A fitted model's guesses for known or invented materials (not simulated directly):

When ZnS (110) covered by TiRu is calculated with ML-r²SCAN, the energy per unit interface area is 0.9 J/m^2. When orthorhombic Cu1 K1 Se3 Te1 Y2 in Cmcm is calculated with ML-r2SCAN+rVV10, the hole eff. mass is 0.6 mₑ. We ran ML-r2SCAN+rVV10 on the triclinic As3 Cs8 S4 Sn2 (0 0 1) surface in P1 and found that its surface formation energy is 0.2 J/m^2. When Ca2GeO4 (010) on InGaAs2 (100) [zincblende (110)], lattice match 2 is calculated with ML-r2SCAN+rVV10 (remark: this method failed a lab check), the W_sep is 0.9 J/m^2. We ran ML-r2SCAN+rVV10 with HSE06 band edges on V_Mo in tetragonal Ge1 Mo1 O5 in P4/nmm (remark: further charges may be stable) and found that its charge-state transition level (+/0) referenced to the VBM is 1.6 eV. When Sr and O on each other's sites in SrBe3O4 in P-62c (charge: 0) is calculated with ML-r²SCAN, the formation energy of a close antisite pair is 10.4 eV. We ran ML-HSE06 on the tetragonal La1 Mg1 O1 P1 (0 0 1) surface in P4/nmm (from the bulk band edges) and found that its valence band maximum below the vacuum level is 4.5 eV. We ran ML-r2SCAN+rVV10 on triclinic Ba1 Ge8 H16 N4 O9 S2 in P-1 and found that its formation enthalpy is -0.9 eV/atom. When a film of Be (0001) on rutile-structured GeO2 (110) is calculated with ML-r2SCAN+rVV10 with HSE06 band edges, the n-SBH is 0.5 eV. We ran ML-r2SCAN with HSE06 band edges on La_In in tetragonal Cu1 In1 Se2 in I-42d (remark: further charges may be stable) and found that its charge-state transition level (+/0) referenced to the VBM is 0.0 eV. When monoclinic Co3 Ir6 Ni1 O16 Sc2 in C2/m is calculated with ML-r²SCAN, the estimated VBM–CBM gap is 0.2 eV. When triclinic Ba1 O15 Ra2 Ru2 Ti4 in P-1 is calculated with ML-r²SCAN, the average lattice thermal conductivity κ_L at 300 K without isotope scattering (Boltzmann transport equation, r2SCAN) is 2.9 W/mK. We ran ML-r2SCAN+rVV10 on neutral V_Sc in zinc-blende ScP (Sc-rich) and found that its formation energy E_f is 5.9 eV. We ran ML-GW (G0W0 from r2SCAN) on monoclinic Ga1 N3 Sr3 in P2_1/c and found that its estimated VBM–CBM gap is 2.7 eV. We ran ML-r²SCAN on the monoclinic Ca1 Mg2 Mo1 O8 Si1 (1 0 -2) surface in P2_1/m and found that its surface formation energy is 0.8 J/m^2. We ran ML-r²SCAN on Au2VO3(PO4) in Cm and found that its hole eff. mass is 1.8 mₑ.